Estimated by a model fitted to DFT

wurtzite beryllium oxide, Si-Si pair (SiBe–SiBe) by ML-HSE06 hybrid DFT (remark: shallow levels aren't counted) => transition level above valence band (0/-2) 8 eV
hexagonal La2O3 in P-3m1, N on O's site next to interstitial Be by ML-estimated HSE06 hybrid DFT (remark: shallow levels aren't counted) => transition level above valence band (+1/-1) 4.34 eV
alpha-alumina, Re-Y pair (ReAl–YAl) by estimated HSE06 hybrid DFT (remark: shallow levels aren't counted) => transition level above valence band (+4/+3) 0.77 eV
rutile titanium dioxide in P4_2/mnm, Sr-W pair (SrTi–WTi) by ML-predicted HSE06 hybrid DFT (remark: shallow levels aren't counted) => transition level above valence band (0/-1) 2.79 eV
4H-SiC in P63mc, In on C's site next to Mg on Si's site by ML-HSE06 hybrid DFT (remark: shallow levels aren't counted) => transition level above valence band (+1/0) 0.98 eV
β-gallium oxide in C2/m, Zn-Cl pair (Zn_Ga–Cl_i) by ML-predicted HSE06 hybrid DFT (remark: shallow levels aren't counted) => transition level above valence band (0/-1) 3.28 eV
h-boron nitride in P6_3/mmc, W-Mn pair (W_B–Mn_i) by ML-estimated HSE06 hybrid DFT (remark: shallow levels aren't counted) => transition level above valence band (+4/+2) 0.89 eV
diamond cubic silicon in Fd-3m, W-Co pair (W_Si–Co_i) by ML-predicted HSE06 hybrid DFT (remark: shallow levels aren't counted) => transition level above valence band (+1/0) 0.94 eV
beta-silicon nitride, Mg-Nb pair (MgSi–NbSi) by ML-predicted HSE06 hybrid DFT (remark: shallow levels aren't counted) => transition level above valence band (-1/-2) 4.41 eV
monoclinic hafnium oxide in P2_1/c, Y-Hf pair (Y_Hf–Hf_i) by ML-estimated HSE06 hybrid DFT (remark: shallow levels aren't counted) => transition level above valence band (+2/+1) 4.03 eV
zinc-blende gallium phosphide in F-43m, Cl-Zr pair (ClP–ZrGa) by estimated HSE06 hybrid DFT (remark: shallow levels aren't counted) => transition level above valence band (+3/+2) 0.74 eV
Si2N2O (disilicon dinitride oxide) in Cmc2_1, F-O pair (FO–ON) by estimated HSE06 hybrid DFT (remark: shallow levels aren't counted) => transition level above valence band (+2/0) 2.69 eV